At the ML-r2SCAN meta-GGA level, Ti3As2Ga (Cmmm) shows a plasma frequency of 3.3 eV. At the ML-r2SCAN meta-GGA level, Y₂PdCu₈ (Cm) shows a plasma frequency of 3.8 eV. At the ML-r2SCAN meta-GGA level, Y₃B₃C (Cmcm) shows a plasma frequency of 2.6 eV. At the ML-r2SCAN meta-GGA level, CaScMgGa (F4̄3m) shows a plasma frequency of 3.3 eV. According to ML-r2SCAN meta-GGA, CaRhPdIn (F4̄3m) has a plasma frequency of 4.9 eV. At the ML-r2SCAN meta-GGA level, Pt₂MnAl (P4/mmm) shows a plasma frequency of 4.4 eV. According to ML-r2SCAN meta-GGA, CoW₂₃N₄₈ (C2) has a plasma frequency of 0.6 eV. According to ML-r2SCAN meta-GGA, Sr₂ZrAg₃In₄ (P4̄m2) has a plasma frequency of 3.3 eV. At the ML-r2SCAN meta-GGA level, ScMg2V (P4/mmm) shows a plasma frequency of 3.0 eV. At the ML-r2SCAN meta-GGA level, Zr₂Ru₅Ga₂Sb (P4/mbm) shows a plasma frequency of 2.4 eV. According to ML-r2SCAN meta-GGA, Sc4MgB6 (Cmmm) has a plasma frequency of 3.4 eV. At the ML-r2SCAN meta-GGA level, Zr₄Cu₂S (C2/m) shows a plasma frequency of 3.2 eV. At the ML-r2SCAN meta-GGA level, BaRhCd (Pnma) shows a plasma energy in r2SCAN of 2.9 eV. According to ML-r2SCAN meta-GGA, HgPt₂Al₃ (C2/m) has a plasma frequency of 5.4 eV. According to ML-r2SCAN meta-GGA, Ag₂Au₉In (P4/mmm) has a plasma frequency of 7.5 eV. According to ML-r²SCAN+rVV10, Sr₃La₂Co₆Sn₃N₄ (P4̄2m) has a plasma frequency of 1.9 eV. According to ML-r2SCAN meta-GGA, CaNi₅ (F4̄3m) has a plasma frequency of 3.4 eV. At the ML-r2SCAN meta-GGA level, SrPd₄Pt (Cmmm) shows a plasma frequency of 4.5 eV. At the ML-r2SCAN meta-GGA level, LiCuSi (P6₃/mmc) shows a plasma frequency of 6.9 eV. At the ML-r2SCAN meta-GGA level, SrCuGe (P-6m2) shows a plasma frequency of 4.9 eV. According to ML-r2SCAN meta-GGA, CaYPtZn (Amm2) has a plasma frequency of 3.7 eV. At the ML-r2SCAN meta-GGA level, Al₂NAu (Fm3̄m) shows a plasma frequency of 5.9 eV. At the ML-r²SCAN+rVV10 level, Al₃BiSb (R3̄m) shows a plasma frequency of 4.1 eV. According to ML-r2SCAN meta-GGA, Y2Ni2Zn (C2/c) has a plasma frequency of 3.0 eV. At the ML-r2SCAN meta-GGA level, Hf4Pb2C3 (P-6m2) shows a plasma frequency of 4.6 eV. According to ML-r2SCAN meta-GGA, Zr₄SiC₃ (P6₃/mmc) has a plasma frequency of 4.0 eV. At the ML-r²SCAN+U level, Ru₃O₅F (P2₁) shows a plasma frequency of 1.1 eV. At the ML-r2SCAN meta-GGA level, Ca₂NiAg₂ (P4₁) shows a plasma frequency of 3.2 eV. At the ML-r2SCAN meta-GGA level, Ba₂AuAl (Amm2) shows a plasma frequency of 2.8 eV. At the ML-r2SCAN meta-GGA level, Mg₈Si₂Sb (C2/m) shows a plasma frequency of 4.4 eV. At the ML-r2SCAN meta-GGA level, YRhSn₂B (P4/mmm) shows a plasma frequency of 3.9 eV. According to ML-r2SCAN meta-GGA, DyCr4Al8 (I4/mmm) has a plasma frequency of 2.1 eV.